Machine-learning estimates, not calculations

{"formula": "wurtzite GaN", "sg": "P63mc", "case": "F_N-Na_Ga complex", "xc": "ML-HSE06", "reaction energy gain for F_N(+2) + Na_Ga(-1) → F_N–Na_Ga(+1) [eV]": 2.21}
{"formula": "wurtzite AlN", "case": "extra, interstitial hydrogen atom next to a Ni_i interstitial", "xc": "ML-estimated HSE06", "binding energy (positive if they attract) (H_i(-1) + Ni_i(+1) → H_i–Ni_i(0)) [eV]": 1.28}
{"formula": "rhombohedral LaAlO3", "case": "interstitial K adjacent to N at a site normally held by O", "xc": "surrogate HSE06", "stabilization energy of the pair in N_O(+3) + K_i(+1) → N_O–K_i(+4) [eV]": -0.27}
{"formula": "4H-SiC", "case": "complex of a Be_C substitution and H substituting for C", "xc": "ML-estimated HSE06", "charge-conserving binding energy for Be_C(-2) + H_C(-1) → Be_C–H_C(-3) [eV]": -0.14}
{"formula": "B4 ZnO", "case": "Na interstitial and the S-on-O substitution on neighbouring sites", "xc": "surrogate HSE06", "equilibrium binding energy at the valence band's top [eV]": -0.05}
{"formula": "monoclinic ZrO2", "case": "complex of a Fe atom at an interstitial site and a Fe interstitial", "xc": "ML-HSE06", "pair binding energy (Fe_i(+2) + Fe_i(+2) → Fe_i–Fe_i(+4)) [eV]": -0.23}
{"formula": "C", "sg": "Fd3̄m", "case": "substitutional zinc complexed with substitutional vanadium", "xc": "surrogate HSE06", "binding energy (positive if they attract) (Fermi level at the valence band's top) [eV]": 2.84}
{"formula": "diamond-cubic Ge", "case": "N replacing a Ge atom next to Pd substituting for Ge", "xc": "ML-estimated HSE06", "binding energy evaluated at the valence band's top [eV]": 1.07}
{"formula": "zinc-blende AlAs", "sg": "F-43m", "case": "Be on Al's site next to Ge on Al's site", "xc": "surrogate HSE06", "binding energy evaluated at mid-gap [eV]": 0.36}
{"formula": "beta-Si3N4", "sg": "P63/m", "case": "nearest-neighbor pair of a Li_Si substitution and lanthanum substituting for silicon", "xc": "surrogate HSE06", "binding energy of the complex formed via La_Si(0) + Li_Si(-1) → La_Si–Li_Si(-1) [eV]": 2.07}
{"formula": "quartz (SiO2)", "sg": "P3221", "case": "O interstitial beside substitutional B on the Si sublattice", "xc": "ML-estimated HSE06", "binding energy for E_F pinned at the valence band's top [eV]": 1.84}
{"formula": "tetragonal SrTiO3", "case": "Ba_Ti-K_i pair", "xc": "ML-predicted HSE06", "binding energy with pair and constituents neutral [eV]": 2.1}
{"formula": "ferroelectric orthorhombic HfO2", "case": "nearest-neighbor pair of an extra, interstitial Be atom and W at a Hf site", "xc": "surrogate HSE06", "binding energy of the complex formed via W_Hf(-4) + Be_i(-2) → W_Hf–Be_i(-6) [eV]": 0.51}
{"formula": "fluorite CaF2", "case": "iodine atom occupying a fluorine site next to a P_Ca substitution", "xc": "ML-estimated HSE06", "binding energy with pair and constituents neutral [eV]": 1.82}
{"formula": "β-Ga2O3", "case": "complex of Ge on the Ga site and a Co atom at an interstitial site", "xc": "ML-predicted HSE06", "binding energy when E_F lies at the conduction band's bottom [eV]": -0.2}
{"formula": "HfZrO4", "sg": "Pc", "case": "nearest-neighbor pair of Sr in place of one Hf atom and substitutional O on the Hf sublattice, an ordered alloy", "xc": "surrogate HSE06", "binding energy (positive if they attract) (O_Hf(+1) + Sr_Hf(0) → O_Hf–Sr_Hf(+1)) [eV]": 1.59}